Machine-learning estimates, not calculations

estimated HSE06 gives the As-on-Hf substitution immediately neighbouring substitutional Sr on the Hf site in monoclinic HfO2 (remark: shallow levels aren't counted) a position of the -3/-5 level above the VBM of 5.3 eV.

surrogate HSE06 predicts that Zr on the Al sublattice paired with Fe substituting for Al at nearest-neighbour distance in wurtzite AlN has a binding energy (positive if they attract) (Fermi level at the valence band's top) of -0.32 eV.